Properties predicted by machine learning for materials that may not exist (not calculations)

amorphous P₀.₃Si₀.₂₉Na₀.₂₁K₀.₂O₁.₅₃₅ was studied in ML-r2SCAN+rVV10 (remark: a learned potential made the glass), where its modulus of elasticity in tension equals 35 GPa.